Wherever a method is named below, the value is a machine-learned estimate of what it would give, not a calculation or measurement. Some random noise has been added.

We report the ML-estimated r2SCAN segregation energy (best interface site versus semiconductor bulk, negative values favour pile-up) for an extra Nb atom between lattice sites at the interface between TiSi2 (C54) and Ge(001) (remark: an idealized interface) as -3.6 eV.
Within ML-estimated r2SCAN, the dopant segregation energy (positive if the dopant prefers the semiconductor interior to every interface site) for W at an interstitial site at the interface between ErAs and Si(001) (remark: an idealized interface) comes to about -2.1 eV.
Question: For the Mg-on-Si substitution located at the Si(001)/amorphous La0.8Si0.2O1.6 boundary (remark: an idealized interface; a learned potential made the glass), what is the segregation energy (best interface site versus semiconductor bulk, negative values favour pile-up) in ML-estimated r2SCAN? Answer: about -2.0 eV.
This section concerns one Bi atom in place of a host Ge atom at the Ge(110) face beneath a layer of YNi (remark: an idealized interface), whose interfacial dopant segregation energy in ML-estimated r2SCAN is -1.7 eV.
If ML-estimated r2SCAN is used for amorphous Lu2O3 on Ge(001) with the Ni interstitial at the interface (remark: an idealized interface; a learned potential made the glass), the resulting interface segregation energy (lowest-energy interface site minus semiconductor bulk site) is -0.4 eV.
[ML-estimated r2SCAN] The segregation energy per atom (most stable interface position minus a position inside the semiconductor) for the YRh (relaxed from COD 2310893)/Si(001) heterointerface hosting the Zn_Si substitutional defect (remark: an idealized interface) is about -2.0 eV.
For reference, the ML-estimated r2SCAN segregation energy (final minus initial energy as the dopant leaves the semiconductor interior for the best interface site) for H at an interstitial site at the plane of contact between HfGe (FeB type) and Si(111) (remark: an idealized interface) is -1.23 eV.
The ML-estimated r2SCAN data give the best-site segregation energy for the N_i defect at the interface of Ge(001) with an overlayer of ScPd2Ga (remark: an idealized interface) as about -2.69 eV.
